Estimated by a model fitted to DFT

HfO2, -3 state of Hf-site As with an adjacent Hf vacancy, polar orthorhombic
functional: ML-HSE06
migration barrier: 3.21 eV

ZrO2 (space group P42/nmc), Sn_Zr–V_Zr pair in charge state -4, tetragonal
functional: ML-estimated r2SCAN
hopping barrier for long-range diffusion: 2.87 eV